Estimated by a model fitted to DFT

film of HoRh (111) [Pm$\bar{3}$m] on FeAl$_{3}$Si$_{2}$ (110) [Pbcn] / surrogate r²SCAN+rVV10 / interface separation energy 3.75 J/m2
film of PtSb (10$\bar{1}$0) [P6$_{3}$/mmc] on MgAs$_{4}$ (100) [P4$_{1}$2$_{1}$2] / surrogate r²SCAN+rVV10 (remark: this method failed a lab check: work of separation) / interface separation energy 0.82 J/m2
film of Mo$_{5}$Si$_{3}$ (110) [I4/mcm] on Tm (0001) [P6$_{3}$/mmc] / surrogate r²SCAN+rVV10 / interface separation energy 3.67 J/m2
Zr (0001) coating on Ta-terminated TaN (0001) (tungsten carbide type) / surrogate r²SCAN+rVV10 (remark: this method has passed no lab check, and failed one on pairs that react) / work of interfacial separation per unit area 4.63 J/m2
film of TiGa$_{3}$ (001) [I4/mmm] on TiSi$_{2}$ (111) [Fddd] / surrogate r²SCAN+rVV10 / interface separation energy 2.52 J/m2
film of CrB$_{4}$ (101) [Pnnm] on CsPbCl$_{3}$ (100) [Pm$\bar{3}$m] / surrogate r²SCAN+rVV10 (remark: this method failed a lab check: work of separation) / interface separation energy 0.65 J/m2
film of CuAu (101) [P4/mmm] on CdSe (0001)A [P6$_{3}$mc] / surrogate r²SCAN+rVV10 (remark: this method failed a lab check: work of separation) / interface separation energy 0.91 J/m2
Cr (110) coating on rhombohedral MoB2-structured MoB$_{2}$ (01$\bar{1}$2) / surrogate r²SCAN+rVV10 (remark: this method has passed no lab check, and failed one on pairs that react) / work of interfacial separation per unit area 4.1 J/m2
P6/mmm ZrB2(10-11) on Pm-3m TmTl(111) / surrogate r²SCAN+rVV10 / interface separation energy 2.52 J/m2
film of InNbO$_{4}$ (010) [P2/c] on BaMoO$_{4}$ (001) [I4$_{1}$/a] / surrogate r²SCAN+rVV10 / interface separation energy 0.79 J/m2
Co (0001) coating on scheelite-structured BaWO$_{4}$ (101) / surrogate r²SCAN+rVV10 (remark: this method failed a lab check: a work of adhesion's change between two substrates) / work of interfacial separation per unit area 0.55 J/m2
film of ScB$_{12}$ (110) [Fm$\bar{3}$m] on ZnS (110) [F$\bar{4}$3m] / surrogate r²SCAN+rVV10 (remark: this method failed a lab check: work of separation) / interface separation energy 1.78 J/m2
Fm-3m SnTe(100) on Fm-3m PbSe(100) / surrogate r²SCAN+rVV10 / interface separation energy 0.68 J/m2
film of ZrTe$_{5}$ (010) [Cmcm] on YB$_{4}$ (100) [P4/mbm] / surrogate r²SCAN+rVV10 / interface separation energy 1.32 J/m2
Cd (0001) coating on SiO$_{2}$ (0001) (quartz type) / surrogate r²SCAN+rVV10 (remark: this method failed a lab check: a work of adhesion's change between two substrates) / work of interfacial separation per unit area 0.23 J/m2
Os (0001) coating on rock salt-structured KCl (001) / surrogate r²SCAN+rVV10 (remark: this method failed a lab check: a work of adhesion's change between two substrates) / work of interfacial separation per unit area 0.43 J/m2
film of TaS$_{2}$ (0001) [P6$_{3}$/mmc] on Ru$_{7}$B$_{3}$ (10$\bar{1}$0) [P6$_{3}$mc] / surrogate r²SCAN+rVV10 / interface separation energy 2.06 J/m2
film of Ti$_{3}$AlN (110) [Pm$\bar{3}$m] on ScAlO$_{3}$ (001) [Pnma] / surrogate r²SCAN+rVV10 (remark: this method failed a lab check: work of separation) / interface separation energy 2.68 J/m2
film of Gd$_{2}$BiO$_{2}$ (101) [I4/mmm] on Rb$_{2}$PtS$_{2}$ (011) [Immm] / surrogate r²SCAN+rVV10 (remark: this method failed a lab check: work of separation) / interface separation energy 0.68 J/m2
Pm-3m Ca3SnO(110) on Pnna BiNbO4(110) / surrogate r²SCAN+rVV10 / interface separation energy 1.37 J/m2
Fd-3m YPt2(100) on Pm-3m Ni3Si(100) / surrogate r²SCAN+rVV10 / interface separation energy 3.71 J/m2
film of CuAu (110) [P4/mmm] on NbP (001) [I4$_{1}$md] / surrogate r²SCAN+rVV10 / interface separation energy 3.64 J/m2
Fd-3m SrPd2(111) on I4/mcm Pt3Ge(211) / surrogate r²SCAN+rVV10 / interface separation energy 2.79 J/m2
film of PrOI (001) [P4/nmm] on SrIn$_{2}$P$_{2}$ (0001) [P6$_{3}$/mmc] / surrogate r²SCAN+rVV10 / interface separation energy 0.32 J/m2
Ba (110) coating on In$_{2}$O$_{3}$ (01$\bar{1}$2) (corundum type) / surrogate r²SCAN+rVV10 (remark: this method failed a lab check: a work of adhesion's change between two substrates) / work of interfacial separation per unit area 2.56 J/m2
Im-3m W(110) on Im-3 IrP3(110) / surrogate r²SCAN+rVV10 (remark: this method failed a lab check: work of separation) / interface separation energy 3.64 J/m2
Pm-3m FeNi3(111) on P6/mmm YB2(10-11) / surrogate r²SCAN+rVV10 / interface separation energy 3.14 J/m2
film of Ru (10$\bar{1}$1) [P6$_{3}$/mmc] on TcP$_{3}$ (100) [Pnma] / surrogate r²SCAN+rVV10 (remark: this method failed a lab check: work of separation) / interface separation energy 3.71 J/m2
film of Fe (110) [Im$\bar{3}$m] on LiPb (11$\bar{2}$0) [R$\bar{3}$m] / surrogate r²SCAN+rVV10 / interface separation energy 2.09 J/m2
film of La$_{2}$BiO$_{2}$ (103) [I4/mmm] on NdHg (111) [Pm$\bar{3}$m] / surrogate r²SCAN+rVV10 / interface separation energy 1.47 J/m2
Pm-3m ZrRh3(100) on Pnma YCuS2(100) / surrogate r²SCAN+rVV10 (remark: this method failed a lab check: work of separation) / interface separation energy 2.33 J/m2
film of Ru$_{2}$Si (001) [Pnma] on ZnCN$_{2}$ (110) [I$\bar{4}$2d] / surrogate r²SCAN+rVV10 (remark: this method failed a lab check: work of separation) / interface separation energy 1.14 J/m2